Rough figures, taken from calculations and perturbed at random.

[approximate r²SCAN] The solute segregation energy at the strongest trapping site for Ni in Mo at 550 K is about -1.8 eV.
In the approximate r²SCAN description of Ir in the Al matrix (T = 850 K), the solute segregation energy at the strongest trapping site is -0.65 eV.
Here the solute segregation energy at the strongest trapping site for the Sr impurity in HCP Co at T = 800 K is given by approximate r²SCAN as -1.80 eV.
The table lists the approximate r²SCAN solute segregation energy at the strongest trapping site for Mo in the Ni matrix (T = 400 K) as about -0.18 eV.
The approximate r²SCAN functional places the solute segregation energy at the strongest trapping site for N in the Ti matrix (T = 800 K) at about -0.09 eV.
Approximate r²SCAN solute segregation energy at the strongest trapping site for Cu in the Al matrix (T = 600 K): -0.77 eV.
Within approximate r²SCAN, the solute segregation energy at the strongest trapping site for Mo in Cu at 750 K comes to -0.5 eV.
Approximate r²SCAN predicts the solute segregation energy at the strongest trapping site for As in the Ti matrix (T = 900 K) to be about -0.3 eV.
The table lists the approximate r²SCAN solute segregation energy at the strongest trapping site for Au in the Co matrix (T = 550 K) as about -1.07 eV.
The approximate r²SCAN functional places the solute segregation energy at the strongest trapping site for B in the Ni matrix (T = 500 K) at about -1.82 eV.
